Rough figures, taken from calculations and perturbed at random.

The approximate r2SCAN number for the unrelaxed work of separation of crystalline IrMo on amorphous ZrO2 with 4.5 O/nm² between them (remark: a learned potential made the glass) is about 3.5 J/m².
Result for Na on Zn's site next to Si on Zn's site in wurtzite ZnO (P63mc) (remark: a level of Na_Zn may be missing), approximate r2SCAN level, binding energy (positive if they attract) (Na_Zn(-1) + Si_Zn(+2) → Na_Zn–Si_Zn(+1)): about 1.35 eV.
With the approximate r2SCAN functional, the activation energy of diffusion for Re migration by the vacancy mechanism in Ta (Im-3m, bcc, on Ta's site, paired with a vacancy of Ta) works out to 5.29 eV.
The approximate r2SCAN number for the transition level above valence band (0/-1) of B_Si-B_Si in β-silicon nitride (remark: the host may rearrange around B_Si–B_Si(0)) is 0.67 eV.
Checked the approximate HSE06 transition level above valence band (+2/-1) for Ga_Zn-V_Zn in monoclinic IGZO (InGaZnO4) (P2/m, an ordered alloy) (remark: the host may rearrange around Ga_Zn–v_Zn(+2); a lower state of Ga_Zn–v_Zn(+2) may be missing) and got about 0.70 eV.
According to approximate r2SCAN (VASP, relaxed), the shift of the electron barrier for the a-Ti0.50Si0.50/Si contact with Si-site As in the film (wide sample #5, site #11, neighbors 4 × Ti, 3 × Si) equals about 0.07 eV.
Using approximate r2SCAN, we find that the segregation energy per defect for a Σ5(310) grain boundary in Mo with C for its tight atom is -2.28 eV.
For interstitial La diffusion in rhombohedral lithium tantalate (R3c, q=+3), we find the approximate r2SCAN migration barrier (within the (0 0 1) plane) to be 5.2 eV.
For reference, the approximate r2SCAN vacancy formation energy for Ga migration by the vacancy mechanism in Mo (Im-3m, bcc, on Mo's site, paired with a vacancy of Mo) is 3.1 eV.
If you need the lowest energy found relative to the nearest pair (charge +1, 3.56 Å apart) for Al_C-O_C in cubic carbon (C) (Fd-3m), approximate r2SCAN gives 3.76 eV.
For reference, the approximate HSE06 metastable transition level below conduction band (+3/+2) for F on N's site next to Sn on Ga's site in wurtzite GaN (P63mc) is about 1.51 eV.
For the GeH/HfSe2 vdW heterojunction (remark: unreliable, as it has next to no gap), the approximate r2SCAN+rVV10 with HSE06 band edges electron barrier from the lower sheet into the upper is 1.92 eV.
Property: conduction offset (film less substrate); system: a tetragonal BaWO4(001)/orthorhombic SiS2(010) heterostructure; approximate r2SCAN+rVV10 with HSE06 band edges value: about 1.27 eV.
Approximate r2SCAN predicts the segregation energy at the deepest site for In in Co at 800 K to be -1.24 eV.
Approximate HSE06 | diffusion of P-site As via P vacancies in gallium phosphide (GaP) (q=+1) | migration barrier (in all three dimensions) | 2.6 eV
